Estimates, from a fitted model

ML-estimated lattice parameter c [Å]
Ni8Cl3O10 (I4/mmm): 11.01
Ba4Sm4Zn3PtS15 (P63mc): 8.46
LaClAg (P63/mmc): 12.31
Si3B4Pt9 (P-62c): 5.98
TlSb3Cl18 (P-3): 11.45
Cu2.05Mn0.98Sn0.594Ba0.396S4 (I-42m): 10.90
Hf5GeSn3 (P63/mcm): 5.41
TbGe2Pd2 (I4/mmm): 9.99
Ho2Sb (P63/mmc): 10.55
Cu5Co2 (I4/mmm): 8.30
Nb5Dy1.29Sb1.71 (I4/mcm): 7.18
GdNi4As2 (P42/mnm): 4.242
FePbF6 (R-3): 17.00
Ca2CeP2N6 (I4/mmm): 10.22
NbCr0.06Mn1.94 (P63/mmc): 8.64
TlNaTe2 (P-421m): 7.15